Machine-learning estimates, not calculations

Within ML-estimated HSE06, the S-on-C substitution in the first coordination shell of S occupying one C site in 4H-SiC is found to have a binding energy (positive if they attract) (S_C(0) + S_C(0) → S_C–S_C(0)) of 0.27 eV.